At the ML-r2SCAN+rVV10 level, ordered AgI₀.₂₅Br₀.₇₅Cl₂ (P2₁2₁2₁) shows a modulus of rigidity of 6.1 GPa.
According to ML-DFT-r2SCAN, melt-quenched amorphous Co₆₃P₃₇ (remark: a learned potential made the glass) has a per-atom formation energy of -0.29 eV/atom.
At the ML-r2SCAN with HSE06 band edges level, Ca vacancy in Ca2PtSnO6 (P21/c) (in the growth that favours it most) (remark: further charges may be stable) shows a midgap formation energy of 2.32 eV.
According to ML-r2SCAN+rVV10, Li₆CaI₄Br₄ (Fm3̄m) has a compression modulus of 24.5 GPa.